ML-r²SCAN gives the (10-11) face of rhombohedral ordered K2Mg0.5Cd0.5As0.5P0.5 (R3m) a surface energy σ of 0.22 J m-2. ML-r²SCAN with HSE06's shift gives zinc indium silicon germanium oxide glass (Zn0.47In0.28Si0.15Ge0.1O1.39) (remark: a learned potential made the glass; this method failed a lab check) a predicted band gap energy by the Tauc method of 2.76 eV. ML-r²SCAN+U predicts that TbNi(SO4)(OH)3 (Pnma) has a ΔEf of -1.96 eV atom⁻¹. ML-r²SCAN gives Cu2CdGeTe2S2 (C2) an ε_elec from r2SCAN of 11.4. an ML model of the study of a defect (r²SCAN+rVV10, against HSE06's band edges) gives substitutional antimony on the sulfur site in trigonal B2PS (P-3m1) (remark: further charges may be stable) a formation energy of the defect with the Fermi level at mid-gap, under growth conditions that favour it of 1.68 eV. ML-r²SCAN with HSE06's shift gives amorphous Si89Ta7B4 oxide (remark: a learned potential made the glass; this method failed a lab check) a predicted band gap energy by the Tauc method of 6.24 eV. ML-r²SCAN+rVV10 with HSE06 band edges gives the LaRhO3(110)/Ca2SnO4(010) heterointerface a barrier height for holes going from LaRhO3 to Ca2SnO4 of 1.53 eV. ML-G0W0 with spin-orbit coupling predicts that monoclinic ZrSnSN2 (C2) has a predicted VBM–CBM gap of 2.14 eV. ML-HSE06 gives substitutional potassium on the barium site in triclinic ordered Ba0.5Sr1.5CaB2O6 (P-1) (remark: further charges may be stable) a transition level ε(0/-1) measured from the VBM of 0.65 eV. ML-r²SCAN+rVV10 gives Bi2Te3(0001) grown on BeSiN2(100) (remark: this method failed a lab check) a work per unit area to separate the interface into two free surfaces of 0.46 J m-2. ML-r²SCAN with hybrid band edges predicts that the amorphous AlNbO4/GaP heterojunction (remark: a learned potential made the glass; this method failed a lab check) has a conduction-edge offset (barrier for electrons) of 0.60 eV. ML-r²SCAN gives cubic LiTl2InF6 (Fm-3m) a mh of 1.82 m0.